Formula  Symmetry  Functional  Formation energy [eV per atom]
KAgSeF6  #149  ML-r²SCAN+U+rVV10  -2.0
Ca15CdGe16O48  #8  ML-r2SCAN meta-GGA  -2.4
Hf8BC3N4  #1  ML-r2SCAN meta-GGA  -1.5
Ba2Sr4Si2Sb  Cmmm  ML-r2SCAN meta-GGA  -0.6